Estimated by a model fitted to DFT

Q: What does ML-r2SCAN+rVV10 give for I4/mcm Ir3Si(110) on P-3m1 SnS2(0001) (remark: this method failed a lab check: work of separation)?
A: The work of separation is 1.9 J/m².

Q: What does ML-r2SCAN+rVV10 give for P63/mmc Cr2AlC(0001) on R-3m B(10-11) (remark: this method failed a lab check: work of separation)?
A: The work of separation is 4.94 J/m².

Task: estimate the ML-r2SCAN+rVV10 result for ScRh3(110) grown on KF(100) (remark: this method failed a lab check: work of separation).
Answer: work of separation 0.82 J/m²

Q: What does ML-r2SCAN+rVV10 give for LaSe(100) grown on WB2(0001)?
A: The work of separation is 2.34 J/m².

Task: estimate the ML-r2SCAN+rVV10 result for Co2MnSn(111) grown on YI3(0001) (remark: this method failed a lab check: work of separation).
Answer: work of separation 0.74 J/m²

Q: What does ML-r2SCAN+rVV10 give for Cc Cu2SiS3(010) on P63/mmc K3Bi(10-11)?
A: The work of separation is 0.78 J/m².

Task: estimate the ML-r2SCAN+rVV10 result for Pm-3m TbMg(100) on R-3m PtCoO2(0001).
Answer: work of separation 5.91 J/m²

Q: What does ML-r2SCAN+rVV10 give for ZrTe2(0001) grown on SrNiF6(11-20) (remark: this method failed a lab check: work of separation)?
A: The work of separation is 0.45 J/m².

Task: estimate the ML-r2SCAN+rVV10 result for hexagonal C(0001) grown on NbO(110).
Answer: work of separation 0.53 J/m²

Task: estimate the ML-r2SCAN+rVV10 result for Ti(0001) grown on MgCl2(0001) (remark: this method failed a lab check: work of separation).
Answer: work of separation 0.27 J/m²

Q: What does ML-r2SCAN+rVV10 give for PbZrO3(001) grown on CdSnAs2(100)?
A: The work of separation is 0.48 J/m².

Task: estimate the ML-r2SCAN+rVV10 result for a film of Ca(111) on CeO2(111) (remark: this method failed a lab check: a work of adhesion's change between two substrates).
Answer: work of separation 2.59 J/m²

Q: What does ML-r2SCAN+rVV10 give for ZrNi3(0001) grown on CaAg(010)?
A: The work of separation is 2.36 J/m².

Q: What does ML-r2SCAN+rVV10 give for LaCuO3(01-12) grown on Al(111)?
A: The work of separation is 6.9 J/m².

Task: estimate the ML-r2SCAN+rVV10 result for TiRu(110) grown on TaS2(0001).
Answer: work of separation 2.64 J/m²

Q: What does ML-r2SCAN+rVV10 give for P6/mmm ThNi2(10-10) on P63/mcm Hf5Si3(10-10)?
A: The work of separation is 4.84 J/m².